Surrogate-model predictions

Formula, Functional, Remark, Work of separation [J/m²]
I4/mmm TiAl3(112) on R-3c CaCO3(10-14), ML-r2SCAN+rVV10, this method failed a lab check: work of separation, 0.7
cubic RuSi(110)/orthorhombic GdGaO3(100), ML-r2SCAN+rVV10, -, 1.5
cubic NiSi2(111)/orthorhombic Ca2SnO4(111), ML-r2SCAN+rVV10, this method failed a lab check: work of separation, 1.6
cubic Mo3Al2C(110)/rhombohedral BaTiO3(11-20), ML-r2SCAN+rVV10, this method failed a lab check: work of separation, 1.8